Estimated by a model fitted to DFT

At the surrogate r2SCAN+rVV10 level, a film of BaAg2(011) on TiSi2(010) [Cmcm] shows a work of separation of 1.6 J/m².